formula & symmetry & system & theory & VBM depth below vacuum [eV] \\
\hline
Bi2NiO6Y & R3, rhombohedral & (01-12) face, from the bulk band edges & ML-r2SCAN meta-GGA & 4.63 \\
GdTa7O19 & P-6c2 & (0001) surface, from the bulk band edges & ML-HSE06 hybrid DFT & 9.61 \\
IrPS & P21/c, monoclinic & (100) face, from the bulk band edges & ML-r2SCAN meta-GGA & 5.96 \\
Fr2H9LiNa2Rb4 & Cmcm, orthorhombic & (110) face, from the bulk band edges & ML-r2SCAN meta-GGA & 3.41 \\
F20Fr6HfNi5 & R-3, rhombohedral & (01-12) face, from the bulk band edges & ML-r2SCAN+U & 6.27 \\
SrTe3 & P-421m, tetragonal & (101) face, from the bulk band edges & ML-HSE06 hybrid DFT & 5.22 \\
Ba23CdO32Sr8 & P4/mmm, tetragonal & (113) face, from the bulk band edges & ML-HSE06 hybrid DFT & 3.51 \\
BaFe2OS2 & Pmmn, orthorhombic & (102) face, from the bulk band edges & ML-r2SCAN meta-GGA & 4.08 \\